ML estimates for materials that may not exist (not calculations)

We ran ML-r2SCAN with HSE06 band edges on Co on Al's site in Ca4Al6O13 [I-43m] (remark: further charges may be stable) and found that its transition level above valence band (+1/0) is 1.3 eV.

When substitutional Li on the Mg site (Li_Mg) in HgMg₂S₃ [Fdd2] is calculated with ML-r2SCAN with HSE06 band edges (remark: further charges may be stable), the transition level above valence band (+1/0) is 0.6 eV.

When substitutional Ce on the In site (Ce_In) in Al₃In₃GaAs₇ [P4̄3m] is calculated with ML-r2SCAN with HSE06 band edges (remark: further charges may be stable), the transition level above valence band (+1/0) is 0.3 eV.

We ran ML-r2SCAN with HSE06 band edges on a P monovacancy (V_P) in BeP₂ [P2₁/c] (remark: further charges may be stable) and found that its transition level above valence band (+1/0) is 0.6 eV.